Estimates for ideal, clean interfaces

cubic Ta(100)/tetragonal MgSb₂O₆(100); ML-estimated r²SCAN+rVV10 (remark: this method failed a lab check: work of separation); work of separation 4.2 J/m²
tetragonal Mo₂N(100)/trigonal MgBr₂(0001); ML-estimated r²SCAN+rVV10 (remark: this method failed a lab check: work of separation); work of separation 0.4 J/m²
P63/mmc Re(0001) on I4/mmm La2O2Te(101); ML-estimated r²SCAN+rVV10 (remark: this method failed a lab check: work of separation); work of separation 0.8 J/m²
cubic K₂Pt(110)/orthorhombic BiVO₄(010); ML-estimated r²SCAN+rVV10; work of separation 0.8 J/m²